Estimates, from a fitted model

For each compound: ML-estimated coefficient of thermal expansion [10⁻⁶ K⁻¹]; ML-estimated bulk modulus [GPa]; ML-estimated fusion temperature [K]; ML-estimated thermal conductivity [W/mK]; ML-estimated hardness [GPa]
HoAlGe = 13.3, 84, 1669, 22, 3.9
SrCuAs₂O₇ = 9.0, 62, 1350, 2.5, 5.1
Mn₃Pd₀.₁Ni₀.₉N₀.₈₇ (Pm3̄m, No. 221) = 12.6, 133, 1414, 11, 7.4
lithium chlorate = 44.1, 27.4, 498, 1.7, 1.6
Mg₂TlGeH₉C₃ = 19.2, 23.3, 599, 1.8, 2.3
Sc0.96Cr0.04S = 13.1, 111, 2314, 19, 5.5
CaCr₂Si₁₀ = 10.7, 118, 1384, 5.2, 10
BeIn2O4 = 8.1, 184, 2098, 12, 9
Li₂ErFe₂PS₈ = 13.2, 45.6, 1155, 1.6, 2.5
LuCrTeO₆ = 5.8, 164, 2029, 4.7, 9
Cu₀.₉₂₅Pb₀.₀₇₅ = 17.0, 125, 1143, 79, 4.9
RbTa0.74Nb0.26O3 = 8.9, 104, 1661, 2.9, 6.1
Hf₀.₉₉Zr₀.₀₁C₀.₉₄ = 7.2, 243, 4137, 37, 28
Mn₀.₅₄Ag₀.₄₆ = 17.4, 85, 1282, 35, 1.8
Gd₂MnFeO₆ = 9.5, 169, 1980, 2.7, 11
Ca₀.₃Co₄Lu₁₁.₂₈La₀.₇₂ = 11.5, 55, 1156, 1.0, 3.2